Output of a DFT surrogate for known or invented materials.

formula; space group; functional; K_0 [GPa]
tetragonal AlGeTi2; P4/mmm, tetragonal; ML-DFT-LDA; 136